Estimates, from a fitted model

For each compound: ML-estimated characteristic Debye temperature [K]; ML-estimated thermal conductivity [W/(m K)]; ML-estimated formation enthalpy [eV/atom]; ML-estimated linear expansion coefficient [ppm/K]
Ge8Cr5 398, 5.3, -0.09, 19.2
CoNbSi 557, 10.8, -0.70, 8.4
Pb(TeO3)2 290, 1.74, -1.21, 10.9
PZnRh 329, 10.9, -0.56, 12.3
Co4MnY (F-43m) 341, 13.2, -0.19, 11.0
Ta0.99Re0.01 255, 51, -0.03, 6.6
Ca2W2O7 443, 2.94, -2.71, 10.2
Zr2N (P-31m) 417, 24.0, -1.40, 7.0
Al5Re3Ta2 360, 17.3, -0.43, 7.6
PbGa2 161, 19.5, 0.03, 19.3
Sc2W2O7 497, 5.4, -2.85, 6.6
LaFePO0.93F0.07 361, 3.57, -2.14, 13.1
Y2BaO4 427, 2.62, -3.68, 10.8
CuPrP2 334, 15.5, -0.98, 13.5
Pd0.13Rh0.87 451, 128, 0.00, 9.0
Gd1.1Sc0.9Se3 244, 1.17, -2.01, 12.8
CrTaTe3 177, 1.35, -0.43, 11.1
PbNbSe2 162, 6.3, -0.82, 11.7
Fe4Sr11 150, 1.36, 0.12, 23.8
F2 157, 2.33, -0.22, 44.1
ScMn2Ge2 386, 6.5, -0.52, 15.1
Ag2SiAs2 209, 3.25, -0.06, 16.4
Si2CTe 308, 18.6, -0.08, 8.4
KCsBrF5 171, 0.57, -1.97, 45.6
Ti0.1V0.9C 924, 24.3, -0.56, 8.1
AlGe3Pt 283, 21.6, -0.38, 11.7
ZrAlNb 340, 13.9, -0.37, 8.5
Mg(MnAl)6 505, 10.5, -0.22, 15.9
RbN2 (Fd-3m) 186, 2.66, -0.16, 36.6
Cu4LuSb 266, 28.2, -0.33, 14.5
Zr5Sn2P2 306, 6.5, -1.12, 10.0
Ti2CSe (P63/mmc) 619, 21.6, -1.21, 10.4